These calculated values have been blurred a little, so none is exact.

Entry for BiOCl on Mo0.25W0.75S2: approximate r²SCAN+rVV10 with HSE06 band edges conduction band offset of BiOCl with respect to Mo₀.₂₅W₀.₇₅S₂ = -0.26 eV.
[approximate r²SCAN+rVV10 with HSE06 band edges] The conduction band offset of PbBi₂Te₄ with respect to BiTeBr for PbBi₂Te₄/BiTeBr bilayer is 0.7 eV.
The approximate r²SCAN+rVV10 with HSE06 band edges prediction for the conduction band offset of PtSeTe with respect to In₂Se₃-oct of PtSeTe/In2Se3-oct bilayer (remark: unreliable, as it has next to no gap) is 1.71 eV.
Method: approximate r²SCAN+rVV10 with HSE06 band edges; property: conduction band offset of BN with respect to TiNBr; structure: BN on TiNBr; value: about 4.8 eV.
The table lists the approximate r²SCAN+rVV10 with HSE06 band edges conduction band offset of SnO with respect to BiTeCl for SnO on BiTeCl as 2.89 eV.
The approximate r²SCAN+rVV10 with HSE06 band edges conduction band offset of In₂Se₃-tet with respect to Mo₀.₂₅W₀.₇₅Te₂ for In2Se3-tet/W₀.₇₅Mo₀.₂₅Te₂ bilayer is -0.13 eV.
According to approximate r²SCAN+rVV10 with HSE06 band edges, the conduction band offset of WS₂ with respect to MgPSe₃ for WS₂/MgPSe₃ bilayer equals about -0.08 eV.
Within the approximate r²SCAN+rVV10 with HSE06 band edges approximation, the conduction band offset of Bi₂Te₃ with respect to ZrS₂ for Bi₂Te₃/ZrS₂ bilayer takes the value about -0.06 eV.
